# Estimates from a network trained on simulations for possibly hypothetical materials (not simulated directly)

| Compound | Space group | Theory | K0 [GPa] |
|---|---|---|---|
| MgCuSb | F-43m | ML-r2SCAN | 75 |
| NiTa8Mo4N16 | P4/mmm | ML-r2SCAN+rVV10 | 316 |
| caesium peroxide (CsO) | R-3m | ML-r2SCAN | 22.7 |
| TaNbO₅ | Cmcm | ML-r2SCAN | 146 |